Surrogate-model predictions

{"compound": "diamond", "system": "substitutional Ge on the C site immediately neighbouring an interstitial Mn atom", "method": "estimated HSE06", "binding energy (positive if they attract) (between neutral defects) [eV]": 0.57}
{"compound": "monoclinic HfO2", "space_group": "P21/c", "system": "1NN complex of Zr occupying one Hf site with a single K interstitial", "method": "ML-estimated HSE06", "binding energy associated with Zr_Hf(0) + K_i(0) → Zr_Hf–K_i(0) [eV]": 0.36}
{"compound": "ceria (CeO2)", "space_group": "Fm-3m", "system": "Fe occupying one Ce site paired with Re occupying one Ce site at nearest-neighbour distance", "method": "ML-estimated HSE06", "binding energy of the -1 complex [eV]": 0.77}
{"compound": "zinc-blende AlAs", "system": "Ta_Al-H_i complex", "method": "estimated HSE06", "binding energy (attraction positive) for Ta_Al(+1) + H_i(-1) → Ta_Al–H_i(0) [eV]": 0.87}
{"compound": "rutile GeO2", "system": "P substituting for O paired with the Cl_i defect at nearest-neighbour distance", "method": "ML-predicted HSE06", "Fermi-level-dependent binding energy at the valence band's top [eV]": -0.55}
{"compound": "wurtzite GaN", "system": "interstitial Ga atom with an interstitial N atom as its nearest neighbour", "method": "estimated HSE06", "binding energy (positive if they attract) (Ga_i(+2) + N_i(0) → Ga_i–N_i(+2)) [eV]": 2.69}
{"compound": "4H-SiC", "system": "Zr at a site normally held by Si paired with the Zr-on-Si substitution at nearest-neighbour distance", "method": "ML-predicted HSE06", "binding energy in the neutral charge state [eV]": 0.01}
{"compound": "wurtzite BeO", "system": "Sb replacing a Be atom beside S substituting for O", "method": "ML-estimated HSE06", "reaction energy gain for S_O(0) + Sb_Be(+3) → S_O–Sb_Be(+3) [eV]": 0.85}
{"compound": "cubic BN", "system": "S replacing a N atom beside Cl at a N site", "method": "ML-HSE06", "binding energy (positive if they attract) (Fermi level at the valence band's top) [eV]": -1.57}
{"compound": "alpha-Al2O3", "space_group": "R-3c", "system": "F_O-Cl_i pair", "method": "surrogate HSE06", "binding energy when E_F lies at mid-gap [eV]": 0.76}
{"compound": "wurtzite AlN", "system": "nearest-neighbour configuration of Sn occupying one Al site and the K_Al substitutional defect", "method": "ML-estimated HSE06", "binding energy, neutral complex from neutral partners [eV]": 3.81}
{"compound": "zinc-blende InP", "space_group": "F-43m", "system": "nearest-neighbour configuration of one Cd atom in place of a host In atom and an interstitial Cr atom", "method": "ML-predicted HSE06", "E_B (neutral) [eV]": 1.63}
{"compound": "HfZrO4", "space_group": "Pc", "system": "aluminum at a zirconium site paired with a zinc atom occupying a hafnium site, an ordered alloy", "method": "ML-predicted HSE06", "binding energy (positive if they attract) (Al_Zr(-1) + Zn_Hf(-4) → Al_Zr–Zn_Hf(-5)) [eV]": -0.08}
{"compound": "β-Si3N4", "system": "nearest-neighbour pair of As substituting for Si and O substituting for N", "method": "estimated HSE06", "binding energy, neutral complex from neutral partners [eV]": 3.82}
{"compound": "bixbyite In2O3", "system": "1NN complex of interstitial F with Y on the In sublattice", "method": "ML-predicted HSE06", "binding energy of the -1 complex [eV]": 0.5}
{"compound": "silicon", "system": "P substituting for Si in the first coordination shell of the H-on-Si substitution", "method": "ML-predicted HSE06", "equilibrium binding energy at the conduction band's bottom [eV]": 0.76}